compound & symmetry & system & functional & remark & result \\
\hline
melt-quenched amorphous SiSeS (atomic ratio Si:Se:S = 14:76:10) & - & - & ML-r²SCAN+D3 & a learned potential made the glass & estimated energy gap excluding band tails 1.86 eV \\
(110) Na$_{7}$KAg$_{32}$F$_{40}$ surface & P4 & - & ML-r2SCAN meta-GGA & - & surface energy per unit area 0.45 J/m2 \\
NaBi2Cl7 & P-1 & - & ML-r²SCAN+rVV10 & - & m$_{h}$ 3.7 mₑ \\
(110) CuPdVO$_{6}$ surface & P2$_{1}$/m & from the bulk band edges & ML-HSE06 hybrid DFT & - & ionisation energy 8.33 eV \\
NaLiWSeO$_{7}$ & Cmce & - & ML-r²SCANh & - & ΔH$_{f}$ -1.72 eV per atom \\
Y$_{8}$O$_{3}$Pt$_{2}$ & Cmmm & - & ML-r2SCAN meta-GGA & - & plasma energy ħω_p 2.40 eV \\
Si$_{x}$Zr$_{1-x}$O$_{2}$ (x = 0.7)/GaN & - & - & ML-r²SCAN with hybrid band edges & a learned potential made the glass; this method failed a lab check & conduction-band edge of Si$_{0.7}$Zr$_{0.3}$O$_{2}$ above that of GaN 3.18 eV \\
La$_{6}$TcO$_{12}$ & R-3 & C-for-O substitution & an ML model of the study of a defect (r²SCAN, against HSE06's band edges) & further charges may be stable & defect formation energy (DFE) with E$_{F}$ at the center of the band gap, under defect-favoring growth conditions 3.65 eV \\
(100) PbSc$_{2}$O$_{4}$ surface & Pnma & - & ML-r²SCAN+rVV10 & - & ionisation energy 4.96 eV \\
RuAl(110)/Si$_{2}$N$_{2}$O(110) interface & - & - & ML-r²SCAN+rVV10 with HSE06 band edges & - & n-type Schottky barrier 4.14 eV \\
tetragonal CuGaS$_{2}$(101) on a rhombohedral Al$_{2}$O$_{3}$(0001) substrate & - & - & ML-r²SCAN+rVV10 with HSE06 band edges & - & valence-band edge of CuGaS$_{2}$ above that of Al$_{2}$O$_{3}$ 2.34 eV \\
(212) Ni$_{5}$AlSi surface & P4/mmm & - & ML-r2SCAN meta-GGA & - & E$_{vac}$ − E$_{F}$ 4.67 eV \\
melt-quenched amorphous Al$_{17.8}$Si$_{14.5}$Y$_{4.8}$O$_{62.9}$ & - & - & ML-r2SCAN meta-GGA & a learned potential made the glass & estimated bandgap energy with band tails included 4.51 eV \\
TiZn3 on GaN(000-1) & - & - & ML-r2SCAN meta-GGA & - & areal energy density of the interface 0.33 J/m2 \\
VCr$_{3}$Ir$_{12}$ & P4/mmm & - & ML-r2SCAN meta-GGA & - & ΔH$_{f}$ -0.30 eV per atom \\
Sc$_{3}$Se$_{4}$ & I-43d & - & ML-r²SCAN+rVV10 & - & plasma energy ħω_p 2.11 eV \\